These calculated values have been blurred a little, so none is exact

When the 1NN complex of the Mg_Hf substitutional defect with an extra Li atom between lattice sites in monoclinic HfO2 in P21/c is calculated with approximate HSE06 (remark: at or just beyond a band edge in HSE06), the position of the -1/-2 level above the VBM is 5.77 eV.